Estimates, from a fitted model

Pr1.06Al4NiGe2Pt0.94's room-temperature ML-estimated elastic constant C11 is 200 gigapascals.

Al0.16Co6.32Pt0.64W0.88's room-temperature ML-estimated elastic constant C11 is 260 gigapascals.